Machine-learning estimates, not calculations

estimated r²SCAN+rVV10 run on I4/mmm Bi2O2Se(103) on I-42d CuInS2(110) finished: work of separation = 0.63 J/m²
estimated r²SCAN+rVV10 run on I4₁md NbP(001) grown on P4₂/mnm MgF₂(101) (remark: this method failed a lab check: work of separation) finished: work of separation = 1 J/m²
estimated r²SCAN+rVV10 run on Pm3̄m ZrRu(100) grown on P4₂/mnm TiO₂(100) (remark: this method failed a lab check: work of separation) finished: work of separation = 2.81 J/m²
estimated r²SCAN+rVV10 run on P6₃/mmc Ta₄AlC₃(0001) grown on Pnnm CaBr₂(100) (remark: this method failed a lab check: work of separation) finished: work of separation = 0.85 J/m²